Compound; Theory; Remark; Formation energy [eV/atom]
amorphous Co-Fe-P alloy (18 at.% Fe and 9 at.% P, balance Co); ML-DFT-r2SCAN; a learned potential made the glass; 0.0
amorphous zirconium tantalum oxide (Zr0.79Ta0.21O2.105); ML-r2SCAN+rVV10; a learned potential made the glass; -3.5
amorphous tantalum silicon tin oxide (Ta0.75Si0.19Sn0.06O2.375); ML-r2SCAN+rVV10; a learned potential made the glass; -2.9
amorphous Zr-B-W-Cu alloy (15 at.% B, 13 at.% W and 5 at.% Cu, balance Zr); ML-DFT-r2SCAN; a learned potential made the glass; 0.0
amorphous hafnium aluminum strontium yttrium oxide (Hf0.46Al0.25Sr0.23Y0.06O1.615); ML-r2SCAN+rVV10; a learned potential made the glass; -3.5
amorphous Pb-doped BaO (16 cation % Pb); ML-r2SCAN+rVV10; a learned potential made the glass; -2.5
amorphous Si36P57Se7; ML-r2SCAN+rVV10; a learned potential made the glass; -0.1
amorphous Si67Hf33 oxide; ML-r2SCAN+rVV10; a learned potential made the glass; -3.2
amorphous As13Ga19In12Se56; ML-r2SCAN+rVV10; a learned potential made the glass; -0.5
a-Se-Sr-As (23 at.% Sr and 17 at.% As, balance Se); ML-r2SCAN+rVV10; a learned potential made the glass; -0.8
amorphous indium tin aluminum zirconium oxide (In0.32Sn0.31Al0.28Zr0.09O1.7); ML-r2SCAN+rVV10; a learned potential made the glass; -2.3
amorphous Si-doped SnO2 (12 cation % Si); ML-r2SCAN+rVV10; a learned potential made the glass; -1.9
amorphous aluminum yttrium silicon oxide (Al0.68Y0.28Si0.04O1.52); ML-r2SCAN+rVV10; a learned potential made the glass; -3.4
a-Sb-Te-Sc (35 at.% Te and 9 at.% Sc, balance Sb); ML-r2SCAN+rVV10; a learned potential made the glass; -0.1
amorphous Ge-doped ZrO2 (7 cation % Ge); ML-r2SCAN+rVV10; a learned potential made the glass; -3.5
amorphous Si47B40Cu13 oxynitride with 50% N; ML-r2SCAN+rVV10; a learned potential made the glass; -1.7
amorphous Hf64Al36 oxynitride with 42% N; ML-r2SCAN+rVV10; a learned potential made the glass; -2.7
amorphous La78Y22 oxynitride with 41% N; ML-r2SCAN+rVV10; a learned potential made the glass; -2.7
amorphous silicon phosphorus oxide (Si0.84P0.16O2.08); ML-r2SCAN+rVV10; a learned potential made the glass; -2.8
a-ZrHfON (32.6 at.% Zr, 2.5 at.% Hf, 54.5 at.% O and 10.4 at.% N); ML-r2SCAN+rVV10; a learned potential made the glass; -3.3
amorphous Ta59H41 at 1.923 g/cm³; ML-r2SCAN+rVV10; a learned potential made the glass; 0.0
amorphous zirconium germanium indium oxide (Zr0.61Ge0.27In0.12O1.94); ML-r2SCAN+rVV10; a learned potential made the glass; -2.9
amorphous Si5Ta56As39; ML-r2SCAN+rVV10; a learned potential made the glass; -0.3
amorphous Zn66Te34 oxide; ML-r2SCAN+rVV10; a learned potential made the glass; -1.4